Neural-network predictions (not simulated directly).

- gallium hafnium oxide Ga₄Hf₃O₁₂ (space group P-1), aluminum dopant on a hafnium site: an ML model of the study of a defect (r²SCAN, against HSE06's band edges) (remark: further charges may be stable) formation energy of the defect with the Fermi level at mid-gap, under growth conditions that favour it 1.1 eV